Surrogate-model predictions

Crystal; Space group; Case; Method; Remark; Result
α-quartz GeO2; -; first-neighbour pair formed by N occupying one O site and Nb on the Ge sublattice; ML-estimated HSE06; -; pair binding energy for a Fermi level at the conduction band's bottom 0.57 eV
4H-SiC; -; nearest-neighbour configuration of a single Zr atom replacing Si and the N_C substitutional defect; ML-HSE06; shallow levels aren't counted; position of the +1/0 level above the VBM 2.27 eV
TiO2; -; substitutional Fe on the Ti sublattice diffusing with a Ti vacancy in the -5 charge state, anatase; ML-HSE06; -; diffusion barrier 2.16 eV
zinc-blende GaAs; -; nearest-neighbour pair of the Cu_i defect and an interstitial C atom; estimated HSE06; shallow levels aren't counted; location of ε(+1/0) above the valence band edge 0.69 eV
diamond-cubic Ge; Fd-3m; one Na atom in an interstitial position immediately neighbouring P substituting for Ge; estimated HSE06; -; energy released by the reaction P_Ge(+1) + Na_i(+1) → P_Ge–Na_i(+2) -0.36 eV
bulk 2H-WS2; -; single Al atom replacing W and the Te_S substitutional defect on neighbouring sites; ML-estimated HSE06; -; binding energy at E_F = mid-gap 0.21 eV
ferroelectric orthorhombic HfO2; -; Ti_Hf substitution beside beryllium substituting for hafnium; ML-HSE06; -; neutral complex dissociation energy 0.55 eV
InP; F-43m; C(P) diffusing via V(P) with charge +2, zinc-blende; estimated r2SCAN; -; migration barrier 2.26 eV
Si; Fd-3m; In interstitial with charge -1, diamond-cubic; ML-predicted r2SCAN; -; energy barrier for diffusion (excluding formation) 1.06 eV
HfZrO4; Pc; Y on the Hf sublattice in the first coordination shell of Zr substituting for Hf, an ordered alloy; ML-estimated HSE06; -; Fermi-level-dependent binding energy at mid-gap 0.01 eV
α-quartz SiO2; -; Ba on Si's site next to interstitial K; ML-predicted HSE06; -; binding energy (positive if they attract) (Fermi level at the valence band's top) -0.41 eV
ZnS; -; Cu substituting Zn and migrating via a Zn vacancy carrying total charge -2, zinc-blende; ML-estimated r2SCAN; -; migration energy 1.26 eV
GaSb; -; diffusing S interstitials in the +2 charge state, zinc-blende; ML-estimated r2SCAN; -; migration enthalpy 0.93 eV
Nb; -; Sb(Nb) diffusing via V(Nb), bcc; ML-estimated r2SCAN; -; migration barrier 1.1 eV
monoclinic ZrO2; -; nearest-neighbour configuration of a single Na atom replacing Zr and one Si atom in place of a host Zr atom; surrogate HSE06; -; energy released by the reaction Na_Zr(-1) + Si_Zr(0) → Na_Zr–Si_Zr(-1) 1.29 eV
rock-salt ZrN; -; Zn_N bound to a nearest-neighbour N vacancy; ML-estimated r2SCAN; -; activation energy for migration 3.67 eV
bulk 2H-MoS2; -; Ca_Mo-Mo_S complex; surrogate HSE06; -; reaction energy gain for Ca_Mo(-1) + Mo_S(+1) → Ca_Mo–Mo_S(0) 1.15 eV
wurtzite ZnO; -; complex of substitutional N on the O site and the Zr_Zn substitutional defect at nearest-neighbour separation; ML-HSE06; -; binding energy (positive if they attract) (between neutral defects) 2.61 eV
cubic In2O3; -; nearest-neighbour configuration of S at a site normally held by O and a vacancy on the O sublattice; estimated HSE06; shallow levels aren't counted; transition level above valence band (+4/+2) 0.95 eV
cubic GaP; -; W_Ga substitutional defect as a nearest neighbour of the P vacancy; estimated HSE06; shallow levels aren't counted; E_C − ε(+3/+2) 2.22 eV
monoclinic Ga2O3; -; As-on-Ga substitution and Sr at a site normally held by Ga on neighbouring sites; estimated HSE06; shallow levels aren't counted; E(+1/-1) − E_VBM 3.3 eV
sinoite (disilicon dinitride oxide); -; defect pair of interstitial vanadium and a vacancy on the oxygen sublattice; surrogate HSE06; shallow levels aren't counted; transition level ε(+1/0) measured from the VBM 3.95 eV
rock-salt MgO; -; nearest-neighbor pair of Te at an O site and Ga in place of one Mg atom; estimated HSE06; -; binding energy (Fermi level at the valence band's top) -0.95 eV
crystalline InGaZnO4, with Ga and Zn ordered in rows; -; Al on In's site next to a vacancy of In; ML-predicted HSE06; shallow levels aren't counted; ε(+1/0) above the valence band maximum 0.56 eV